Surrogate-model predictions

According to ML-estimated r2SCAN+rVV10, Sr₂PdO₃ (001) covered by NdCd (111) (remark: this method failed a lab check: work of separation) has a work of interfacial separation of 1.39 J m-2.